Machine-learning estimates, not calculations

formula  space group  case  theory  remark  result
zinc-blende InP  -  W_i diffusion, charge state +1  ML-estimated HSE06  -  migration barrier 1.18 eV
monoclinic HfO2  -  Ni-Ba pair (Ni_i–Ba_Hf)  surrogate HSE06  -  association energy (energy released on pairing) for Fermi level at the host's own trapped hole's level -0.25 eV
InGaZnO4  P2/m  Y-W pair (Y_Zn–W_In), ordered alloy  estimated HSE06  -  association energy (energy released on pairing) for E_F at midgap -0.66 eV
4H-SiC  -  N-Cl pair (N_C–Cl_C)  estimated HSE06  -  association energy (energy released on pairing) for Cl_C (q = +2) + N_C (q = +1) -> (Cl_C-N_C) (q = +3) -0.68 eV
alpha-GaN  -  Hf-Cd pair (Hf_Ga–Cd_Ga)  ML-estimated HSE06  -  association energy (energy released on pairing) for Cd_Ga (q = 0) + Hf_Ga (q = +1) -> (Cd_Ga-Hf_Ga) (q = +1) 0.17 eV
HfZrO4  Pc  Ti-Cu pair (Ti_Hf–Cu_Hf), ordered alloy  ML-predicted HSE06  -  association energy (energy released on pairing) for Cu_Hf (q = -3) + Ti_Hf (q = 0) -> (Cu_Hf-Ti_Hf) (q = -3) 0.36 eV
monoclinic ZrO2  P21/c  vacancy of O next to a vacancy of O  estimated HSE06  shallow levels aren't counted  charge-state transition level (+1/0) referenced to the VBM 4.12 eV
wurtzite AlN  P63mc  Zr-Al pair (Zr_Al–Al_N)  ML-estimated HSE06  shallow levels aren't counted  charge-state transition level (0/-1) under the CBM 1.54 eV